Estimated by a model fitted to DFT

Calculations on the nearest-neighbour configuration of a single C atom replacing Mg and Ca on the Mg sublattice in periclase (MgO) with estimated HSE06 yield a binding energy of the -5 complex of 0.89 eV. With ML-estimated HSE06, we obtain for a nearest-neighbor pair of a H interstitial and Ge in place of one C atom in beta-SiC a binding energy with pair and constituents neutral of 0.33 eV. With ML-HSE06, we obtain for Be on Ge's site next to F on O's site in α-quartz GeO2 a fixed-charge binding energy (q = -1) of 2.98 eV. Calculations on a V_Si vacancy paired with a N_i interstitial in alpha-quartz SiO2 with ML-estimated HSE06 yield a binding energy with pair and constituents neutral of 4.11 eV. Calculations on the Te_Ge-Cu_i complex in alpha-Ge with ML-estimated HSE06 yield a binding energy (positive if they attract) (Te_Ge(+2) + Cu_i(+1) + 2 e⁻ → Te_Ge–Cu_i(+1)) of 0.01 eV. With ML-HSE06, we obtain for Zr on Hf's site next to interstitial H in monoclinic HfO2 a binding energy, neutral complex from neutral partners of 0.21 eV. Calculations on the nearest-neighbour pair of the Ge_Ga substitutional defect and C occupying one O site in β-Ga2O3 with ML-predicted HSE06 yield an energy gain upon C_O(-2) + Ge_Ga(+1) → C_O–Ge_Ga(-1) of 1.61 eV. With ML-estimated HSE06, we obtain for the N_O-Na_Al complex in α-Al2O3 [R-3c] a complex binding energy with E_F at the conduction band's bottom of -1.5 eV. Calculations on the S_O-Sc_Zn complex in wurtzite ZnO with ML-HSE06 yield a fixed-charge binding energy for S_O(0) + Sc_Zn(+1) → S_O–Sc_Zn(+1) of -0.22 eV. Calculations on a nearest-neighbor pair of a Zr vacancy and Sc on the Hf site in Hf0.5Zr0.5O2 in hafnia's polar orthorhombic form, with Hf and Zr in alternate (001) planes with estimated HSE06 yield a binding energy (positive if they attract) (Sc_Hf(-1) + v_Zr(-2) → Sc_Hf–v_Zr(-3)) of -0.01 eV. With ML-HSE06, we obtain for Li on Mo's site next to interstitial K in 2H-MoS2 [P63/mmc] a binding energy of the neutral pair of 2.19 eV. With ML-estimated HSE06, we obtain for the nearest-neighbour pair of Ge substituting for Sn and Nb occupying one Sn site in rutile SnO2 a binding energy of the neutral pair of 0.08 eV. Calculations on one Te atom in place of a host As atom immediately neighbouring Nb occupying one Ga site in zinc-blende GaAs with surrogate HSE06 yield a binding energy of the pair in charge state +2 of -0.21 eV. Calculations on interstitial Mn immediately neighbouring the Ti-on-In substitution in bixbyite In2O3 with estimated HSE06 yield a stabilization energy of the pair in Ti_In(+1) + Mn_i(+2) → Ti_In–Mn_i(+3) of -0.49 eV. With estimated HSE06, we obtain for the Ba_Zr-Be_i pair in monoclinic ZrO2 [P21/c] a binding energy of the neutral pair of 6.58 eV. With ML-estimated HSE06, we obtain for a nearest-neighbor pair of phosphorus on the zinc site and a Na_Zn substitution in crystalline InGaZnO4, with Ga and Zn ordered in rows an equilibrium binding energy at the valence band's top of 0.73 eV.